Neural-network predictions for real and hypothetical materials (not first-principles results)

Sb(0001) on BeO(11−20) (wurtzite structure) / ML-r2SCAN+rVV10 with HSE06 band edges / electron barrier: 5.36 eV
glassy Al0.73La0.27O1.5 / ML-r²SCAN (remark: a learned potential made the glass) / formation energy: -3.31 eV/atom
monoclinic SnAg3P7 (space group P2_1/m, No. 11), Sn and Ag on each other's sites, charge: 0 / ML-r²SCAN / energy to exchange two nearby atoms: 0.96 eV
a-HfO2 with a crystalline Ru3Fe metal gate / ML-r²SCAN (remark: a learned potential made the glass; this method failed a lab check) / effective work function: 4.49 eV
monoclinic CoLa3C4 (space group C2/m, No. 12) / ML-r²SCAN / resistivity at 300 K: 75 μΩ cm
orthorhombic Sc3GeSi4 (100) (space group Amm2, No. 38) / ML-r²SCAN / surface energy: 1.15 J/m²
trigonal Ti3Si3O (space group P-31m, No. 162) / ML-r²SCAN (remark: without LO-TO splitting) / highest zone-center phonon frequency: 529 cm⁻¹
hexagonal Au (space group P6_3/mmc, No. 194), dilute Co solute / ML-r²SCAN / heat of solution from its element: 0.67 eV